{"formula": "thallium(10-10)/1L-antimonene junction", "xc": "ML-r2SCAN+rVV10", "work per unit area to rigidly separate the interface [J/m²]": 0.4}
{"formula": "orthorhombic HgBeSe2", "sg": "Pna21", "xc": "ML-r²SCAN", "static k value": 14}
{"formula": "triclinic Sr2Sn2V4SMoO22", "sg": "P1", "xc": "ML-r²SCAN", "r2SCAN high-frequency relative permittivity": 3.5}
{"formula": "β-Al0.5In0.25Ga1.25O3/β-Al1.25Ga0.75O3 on β-Al1.5Ga0.5O3(−201)", "xc": "an ML model of a dielectric-dependent hybrid with spin–orbit coupling", "remark": "this method failed a lab check", "conduction band offset of β-Al1.25Ga0.75O3 with respect to β-Al0.5In0.25Ga1.25O3 [eV]": 0.9}
{"formula": "triclinic LuZr2WN4", "sg": "P1", "xc": "ML-PBEsol", "intrinsic resistivity at 300 K [micro-ohm cm]": 51}
{"formula": "monoclinic La6Ir3Pd", "sg": "P21/m", "xc": "ML-rev-vdW-DF2", "estimated energy gap [eV]": 0.0}
{"formula": "tetragonal Sr2CaTi2Rh3", "sg": "I4/mmm", "xc": "ML-r²SCAN", "plasma energy [eV]": 2.7}
{"formula": "tantalum contact on gallium nitride (0001)", "xc": "ML-r²SCAN", "areal energy density of the interface [J/m²]": -0.6}
{"formula": "iridium(001)–lanthanum gallate (120) interface", "xc": "ML-r2SCAN+rVV10", "remark": "this method failed a lab check", "ideal work of separation (W_sep) [J/m²]": 1.8}
{"formula": "tetragonal V14MoIr", "sg": "P4/mmm", "xc": "ML-r²SCAN", "shear modulus of elasticity [GPa]": 44}
{"formula": "triclinic C12H13Cl3N4O", "sg": "P-1", "xc": "ML-PBEsol+U", "optical permittivity ε_opt": 3.0}
{"formula": "orthorhombic BeGeN2", "sg": "Pna21", "xc": "ML-r²SCAN", "remark": "without LO-TO splitting", "highest optical phonon frequency at Γ [cm^-1]": 870}
{"formula": "crystalline MoSc/amorphous silica gate stack", "xc": "ML-r²SCAN", "remark": "a learned potential made the glass", "unrelaxed Wad [J/m²]": 3.5}
{"formula": "monoclinic Mo2B2O9", "sg": "P21/c", "case": "evaluated at temperature T = 300 K", "xc": "ML-r²SCAN", "isotope-pure lattice thermal conductivity (LTC) [W/m·K]": 3.0}
{"formula": "CaPt2Bi2", "sg": "P21/m", "case": "Pt migration by the interstitial mechanism, path: the easiest", "xc": "ML-r2SCAN on a learned potential's paths", "activation energy for migration [eV]": 0.6}
{"formula": "monoclinic Ag2ZnSiTeS3", "sg": "Cm", "case": "vacancy on the silver sublattice", "xc": "ML-r2SCAN with HSE06 band edges", "remark": "further charges may be stable", "acceptor ionization energy (−/0) [eV]": 0.1}
{"formula": "amorphous La39Zr31Hf30 oxynitride with 50% N", "xc": "ML-r2SCAN+rVV10", "remark": "a learned potential made the glass", "Young modulus [GPa]": 108}
{"formula": "orthorhombic Tb5VTa6(123) slab", "sg": "Immm", "xc": "ML-RPBE", "RPBE adsorption energy of H [eV]": -0.9}
{"formula": "PbZr0.75Sn0.25O3/Sr0.5Ca0.5ZrO3 on KNbO3(001)", "xc": "an ML model of a dielectric-dependent hybrid with spin–orbit coupling", "remark": "this method failed a lab check", "conduction band offset of Sr0.5Ca0.5ZrO3 with respect to PbZr0.75Sn0.25O3 [eV]": 1.8}
{"formula": "Bi2(SeO3)3", "sg": "P21/c", "case": "interstitial Zn, in the growth that favours it most", "xc": "ML-r2SCAN with HSE06 band edges", "remark": "further charges may be stable", "formation energy (EF = Eg/2) [eV]": 2.1}
{"formula": "orthorhombic MgFeZn(011) slab", "sg": "Imma", "xc": "ML-r²SCAN", "vacuum work function [eV]": 3.6}
{"formula": "In0.1875Ga0.8125As0.3125P0.6875/GaAs on GaAs(001)", "xc": "ML-HSE06 with spin–orbit coupling", "remark": "this method failed a lab check", "valence band offset of In0.1875Ga0.8125As0.3125P0.6875 with respect to GaAs [eV]": -0.2}
{"formula": "monoclinic PdAu2Sn2Sb2(201) slab", "sg": "C2/m", "xc": "ML-r²SCAN", "surface energy γ [J/m²]": 0.6}
{"formula": "Cs3Bi2", "sg": "C2/c", "case": "(110) surface", "xc": "ML-r2SCAN+rVV10", "vacuum work function [eV]": 2.0}